Approximate values: calculated results with some random noise added.

Our approximate HSE estimate of the transition level ε(0/−) measured down from the CBM for Cl on S's site next to Ta on Mo's site in 2H-MoS2 (P63/mmc) is about 0.30 eV.
The short answer is that the approximate HSE transition level ε(2−/3−) measured down from the CBM for the strontium–titanium complex (Sr_Hf–Ti_Hf) in HfZrO4 (Pc, an ordered alloy) is about 1.2 eV.
Here the transition level ε(4+/2+) measured down from the CBM for Se on P's site next to a vacancy of P in zinc-blende InP (F-43m) (remark: at or just beyond a band edge in HSE06) is given by approximate HSE as about 1.20 eV.
The value we adopt for the approximate HSE transition level ε(+/0) measured down from the CBM of the manganese–gallium complex (Mn_Ga–Ga_i) in GaN (remark: Mn_Ga–Ga_i(+1) has rearranged away from the named sites; Mn_Ga–Ga_i(0) has rearranged away from the named sites; at or just beyond a band edge in HSE06) is about 0.3 eV.
Here the transition level ε(+/0) measured down from the CBM for the silicon–tin complex (Si_C–Sn_C) in diamond (C) is given by approximate HSE as 4.45 eV.
Approximate HSE | the nitrogen–copper complex (N_O–Cu_i) in monoclinic HfO2 (P21/c) (remark: the host may rearrange around N_O–Cu_i(+6); N_O–Cu_i(+6) may not be converged; N_O–Cu_i(+5) may not be converged) | transition level ε(6+/5+) measured down from the CBM | 5.57 eV
Applied to the gallium–magnesium complex (Ga_Hf–Mg_Hf) in HfZrO4 (Pc, an ordered alloy) (remark: the host may rearrange around Ga_Hf–Mg_Hf(0); the host may rearrange around Ga_Hf–Mg_Hf(-1)), approximate HSE gives the transition level ε(0/−) measured down from the CBM as 4.3 eV.
Result for the nitrogen–vacancy complex (N_O–V_O) in HfZrO4 (Pc, an ordered alloy) (remark: N_O–v_O(+5) may not be converged; a level of N_O–v_O may be missing), approximate HSE level, transition level ε(5+/3+) measured down from the CBM: 3.9 eV.
For a system consisting of gallium-site carbon (C_Ga) in GaN, the approximate HSE transition level ε(2+/+) measured down from the CBM is about 3.0 eV.
This section concerns the carbon–titanium complex (C_O–Ti_Hf) in monoclinic HfO2 (remark: some electrons of C_O–Ti_Hf(-3) may be the host's own), whose transition level ε(2−/3−) measured down from the CBM in approximate HSE is about 0.7 eV.
In approximate HSE, the transition level ε(0/−) measured down from the CBM associated with the gallium–tellurium complex (Ga_As–Te_As) in GaAs is 0.11 eV.
At the approximate HSE level, the transition level ε(0/−) measured down from the CBM for the aluminum–sulfur complex (Al_Si–S_O) in α-quartz SiO2 is about 5.10 eV.
The transition level ε(0/3−) measured down from the CBM that approximate HSE assigns to a gallium monovacancy (V_Ga) in InGaZnO4 (P2/m, an ordered alloy) (remark: the host may rearrange around v_Ga(0); v_Ga can rearrange into a lower defect) is about 1.7 eV.
Within the approximate HSE approximation, the transition level ε(−/2−) measured down from the CBM for the fluorine–zirconium complex (F_O–Zr_Al) in alpha-Al2O3 takes the value 0.71 eV.
With exchange and correlation described by approximate HSE, the transition level ε(2+/+) measured down from the CBM for the carbon–lanthanum complex (C_Al–La_Al) in alpha-Al2O3 is 7.07 eV.
Within approximate HSE, the transition level ε(+/0) measured down from the CBM for the scandium–vacancy complex (Sc_Ga–V_Ga) in GaN (remark: Sc_Ga–v_Ga can rearrange into a lower defect) comes to about 2.5 eV.
